Surrogate-model predictions

We ran ML-predicted r2SCAN+rVV10 on NbSi₂(101̄1) on top of Rb₂PtS₂(011) (remark: this method failed a lab check: work of separation) and found that its separation work is 0.6 J/m².

When Nb₂Se(001) on top of Pd(111) is calculated with ML-predicted r2SCAN+rVV10, the separation work is 2.5 J/m².

When LaRh₂(110) on top of GdGaO₃(100) is calculated with ML-predicted r2SCAN+rVV10 (remark: this method failed a lab check: work of separation), the separation work is 2.2 J/m².

We ran ML-predicted r2SCAN+rVV10 on P42/mnm CoGa3(100) on R-3m Ca2AsI(10-14) (remark: this method failed a lab check: work of separation) and found that its separation work is 1.1 J/m².

When CoPt(001) on top of Fe₂B(211) is calculated with ML-predicted r2SCAN+rVV10, the separation work is 4.5 J/m².

When the interface between Al₃Sc(111) and Nb₂C(011̄2) (anti-CdI2 structure) is calculated with ML-predicted r2SCAN+rVV10 (remark: this method has passed no lab check, and failed one on pairs that react), the ideal work of separation (W_sep) is 2.9 J/m².

When VIr₃(111) on top of Ta₂GaC(0001) is calculated with ML-predicted r2SCAN+rVV10, the separation work is 6.1 J/m².

We ran ML-predicted r2SCAN+rVV10 on YNi₂(110) on top of AlAsO₄(101̄2) (remark: this method failed a lab check: work of separation) and found that its separation work is 3.4 J/m².

We ran ML-predicted r2SCAN+rVV10 on MgBe₂N₂(101̄1) on top of ThOS(001) and found that its separation work is 0.5 J/m².

We ran ML-predicted r2SCAN+rVV10 on ScSb(100) on top of B₁₃C₂(011̄5) and found that its separation work is 2 J/m².

We ran ML-predicted r2SCAN+rVV10 on YCo₅(101̄0) on top of cubic PbTiO₃(100) (remark: this method failed a lab check: work of separation) and found that its separation work is 2.4 J/m².

When the interface between Pb(111) and PtSi(111) (MnP structure) is calculated with ML-predicted r2SCAN+rVV10 (remark: this method has passed no lab check, and failed one on pairs that react), the ideal work of separation (W_sep) is 1.5 J/m².

We ran ML-predicted r2SCAN+rVV10 on Fm-3m TiC(100) on P4/nmm CaHBr(001) (remark: this method failed a lab check: work of separation) and found that its separation work is 0.2 J/m².

We ran ML-predicted r2SCAN+rVV10 on ZnSe(100) on top of MgS(100) and found that its separation work is 0.4 J/m².

We ran ML-predicted r2SCAN+rVV10 on F-43m LiAlSi(100) on Fm-3m SrS(100) and found that its separation work is 1.3 J/m².

When ScPt₃(100) on top of Sc₂C(0001) is calculated with ML-predicted r2SCAN+rVV10, the separation work is 4.8 J/m².

We ran ML-predicted r2SCAN+rVV10 on Zr₂Se(100) on top of BaWO₄(101) (remark: this method failed a lab check: work of separation) and found that its separation work is 0.5 J/m².

When Cmcm HfSi2(021) on P-3m1 SrZn2As2(0001) is calculated with ML-predicted r2SCAN+rVV10 (remark: this method failed a lab check: work of separation), the separation work is 1.1 J/m².

We ran ML-predicted r2SCAN+rVV10 on Ba₂NF(0001) on top of AlP(111)B and found that its separation work is 1.6 J/m².

We ran ML-predicted r2SCAN+rVV10 on bcc W(110) on top of Ti₃Ge(110) and found that its separation work is 4.4 J/m².

We ran ML-predicted r2SCAN+rVV10 on MoP(101̄1) on top of fcc Co(111) and found that its separation work is 4 J/m².

We ran ML-predicted r2SCAN+rVV10 on Ag(111) on top of ZrRu(111) and found that its separation work is 2.7 J/m².

When Pd₂Si(0001) on top of Ca₃AsN(110) is calculated with ML-predicted r2SCAN+rVV10 (remark: this method failed a lab check: work of separation), the separation work is 1.5 J/m².

When YNi₂(100) on top of MgBe₂N₂(0001) is calculated with ML-predicted r2SCAN+rVV10 (remark: this method failed a lab check: work of separation), the separation work is 1.6 J/m².